formula & symmetry & functional & ρ × λ (best axis) [×10⁻¹⁶ Ω m²] \\
\hline
orthorhombic Ba$_3$Cu$_2$Ga$_3$ & Cmcm & ML-r2SCAN meta-GGA & 17 \\
tetragonal Mn$_3$Zn$_4$Al & I4/mmm & ML-r2SCAN meta-GGA & 12 \\
hexagonal Cu$_3$Ir$_3$Zn & P6$_3$/m & ML-r2SCAN meta-GGA & 10 \\
orthorhombic CaLa$_3$Ir$_2$ & Ibam & ML-r2SCAN meta-GGA & 25 \\
tetragonal Ba$_2$LaFeO & P4/mmm & ML-r²SCAN+rVV10 & 28 \\
Fe5Co2Ni3 & C2/m & ML-r2SCAN meta-GGA & 8 \\
tetragonal LaAgAuAl & P4mm & ML-r2SCAN meta-GGA & 13 \\
La2ZrAu3Ge4 & P-4m2 & ML-r2SCAN meta-GGA & 22 \\
Zr6AuAl & P4/mmm & ML-r2SCAN meta-GGA & 15 \\
Sr3InAlSi2 & Imm2 & ML-r2SCAN meta-GGA & 24 \\
tetragonal YZrTiCd & P4/nmm & ML-r2SCAN meta-GGA & 18 \\
rhombohedral Sc$_4$RhPdGe$_2$ & R-3m & ML-r2SCAN meta-GGA & 15 \\
orthorhombic YMg$_4$Zn & Cmmm & ML-r2SCAN meta-GGA & 14 \\
SrIrO3 & Cmmm & ML-r2SCAN meta-GGA & 17 \\
tetragonal Ba$_2$NiRhSn & P4/mmm & ML-r2SCAN meta-GGA & 17 \\
Mg2NiCu5 & P4/mmm & ML-r2SCAN meta-GGA & 8 \\
Ba2Au4Y3Bi & R3m & ML-r2SCAN meta-GGA & 30 \\
monoclinic La$_8$Ni$_2$Pb & C2/m & ML-r2SCAN meta-GGA & 23 \\
rhombohedral W$_2$Ti$_3$Si$_4$ & R-3m & ML-r2SCAN meta-GGA & 19 \\
tetragonal Sr$_4$In$_2$C & I4$_1$/amd & ML-r2SCAN meta-GGA & 33 \\
monoclinic Sr$_8$Ag$_2$Si & Cm & ML-r2SCAN meta-GGA & 48 \\
Sr2Au4Zn3Bi & P-4m2 & ML-r2SCAN meta-GGA & 15 \\
Sc3In & P2/m & ML-r2SCAN meta-GGA & 25 \\
SrCu2Zn9 & I41/amd & ML-r2SCAN meta-GGA & 17 \\
orthorhombic AlAgGe$_2$ & Cmcm & ML-r2SCAN meta-GGA & 13 \\
monoclinic Ca$_2$BiPtO$_6$ & P2$_1$/c & ML-r2SCAN meta-GGA & 36 \\
tetragonal Ni$_2$Pt$_3$ & I4/mmm & ML-r2SCAN meta-GGA & 6.1 \\
rhombohedral Sr$_{12}$SiPt$_2$Rh$_2$Au$_5$ & R-3m & ML-r2SCAN meta-GGA & 33 \\
monoclinic Ca$_3$Cu$_2$IrO$_9$ & C2/m & ML-r²SCAN+U & 61 \\
monoclinic Ba$_6$PtSb$_2$N & P2$_1$/c & ML-r²SCAN+rVV10 & 101 \\
tetragonal ScHf$_2$Ru$_3$ & P4/mmm & ML-r2SCAN meta-GGA & 14 \\
tetragonal Ba$_2$PdAu$_3$Mg$_4$ & P-4m2 & ML-r2SCAN meta-GGA & 15 \\